## Pt4Ni8Co3 in C2/m
ML-r2SCAN results
bulk modulus K: 222 GPa